Cd₃Sn₂ in R3̄, neutral Cd vacancy (V_Cd), cadmium-rich environment | ML-r²SCAN | formation energy E_f 0.27 eV
ThTa₆Se₈ in R3̄, neutral Se vacancy (V_Se), selenium-rich environment | ML-r²SCAN | formation energy E_f 3.78 eV
KRh4Zn2As2 in P4/mmm, neutral Zn vacancy, Zn-rich | ML-r²SCAN | formation energy E_f 1.87 eV
Ag₂InGaTe₂S₂ in C2, neutral S vacancy (V_S), sulfur-rich environment | ML-r²SCAN | formation energy E_f 2.05 eV
CoGa₂N₃ in P4̄m2, neutral N vacancy (V_N), nitrogen-rich environment | ML-r²SCAN | formation energy E_f 1.09 eV
Hf₄C₂As in C2/m, neutral As vacancy (V_As), arsenic-rich environment | ML-r²SCAN | formation energy E_f 3.61 eV
CuCr₆N₄ in P2₁/m, neutral N vacancy (V_N), nitrogen-rich environment | ML-r²SCAN | formation energy E_f 1.78 eV
Ta₅NbRh₄Pt₂Al₄Sb₂ in C2, neutral Pt vacancy (V_Pt), platinum-rich environment | ML-r²SCAN | formation energy E_f 4.75 eV
CaTm₂O₄ in Pnma, neutral Ca vacancy (V_Ca), calcium-rich environment | ML-r²SCAN | formation energy E_f 8.68 eV
Zr₂AlN in Pmmn, neutral N vacancy (V_N), nitrogen-rich environment | ML-r²SCAN | formation energy E_f 4.20 eV
AgSiSe in Pnma, neutral Ag vacancy, Ag-rich | ML-r2SCAN+rVV10 | formation energy E_f 0.33 eV
HoScLa in P6̄2m, neutral Ho vacancy (V_Ho), holmium-rich environment | ML-r²SCAN | formation energy E_f 1.90 eV